Calculated results with some random noise added

| formula | space group | case | functional | remark | result |
|---|---|---|---|---|---|
| β-Ga2O3 | C2/m | F on O's site next to a vacancy of Ga | approximate DFT-HSE06 | v_Ga(+2) can rearrange into a lower defect; the host may rearrange around v_Ga(+2); v_Ga can rearrange into a lower defect | binding energy (positive if they attract) (Fermi level at the host's own trapped hole's level) -0.43 eV |
| wurtzite GaN | P63mc | B on Ga's site next to interstitial Be | approximate DFT-HSE06 | - | binding energy (positive if they attract) (B_Ga(0) + Be_i(+2) + 2 e⁻ → B_Ga–Be_i(0)) 1.85 eV |
| cubic Y2O3 | Ia-3 | Ge on Y's site next to Si on Y's site | approximate DFT-HSE06 | - | transition level above valence band (+3/+2) 0.78 eV |
| ZnGaInO$_4$ | P2/m, No. 10 | H–H complex ($\mathrm{H_{i}}$–$\mathrm{H_{i}}$), an ordered alloy | approximate DFT-HSE06 | at or just beyond a band edge in HSE06 | transition level above valence band (+2/0) 3.44 eV |
| ZrN | Fm-3m | Ti migration by the vacancy mechanism, rock-salt, on Zr's site, paired with a vacancy of Zr | approximate DFT-r2SCAN | The lowest form has the vacancy as far from the guest as the definition allows, so they may repel, and be kept together only by the definition | migration barrier (in all three dimensions) 3.27 eV |
| monoclinic HfO2 | P21/c | In on Hf's site next to Mg on Hf's site | approximate DFT-HSE06 | the host may rearrange around In_Hf–Mg_Hf(0) | binding energy (positive if they attract) (between neutral defects) 1.16 eV |
| InP | - | $\mathrm{Na_{i}}$ migration, +1 charge state | approximate DFT-r2SCAN | - | migration barrier (in all three dimensions) 1.03 eV |
| HfZrO4 | Pc | F on O's site next to a vacancy of O, an ordered alloy | approximate DFT-HSE06 | - | binding energy (positive if they attract) (F_O(+1) + v_O(+2) → F_O–v_O(+3)) 0.02 eV |